Surrogate-model predictions

HfO2 [Pca21], Al on Hf's site next to P on O's site | surrogate HSE06 | binding energy (positive if they attract) (Al_Hf(-1) + P_O(+5) → Al_Hf–P_O(+4)) 3.33 eV
elemental silicon, complex of interstitial Si and Fe in an interstitial position (Siᵢ–Feᵢ) | surrogate HSE06 | binding energy (positive if they attract) (Fermi level at the valence band's top) 0.1 eV